A fitted model's guesses for materials that may not exist (not calculations).

Sr3CrTe5 (strontium chromium telluride) in P6mm, #183 by ML-DFT-r2SCAN -> lead of parallel spins over the best other order -5 meV per magnetic atom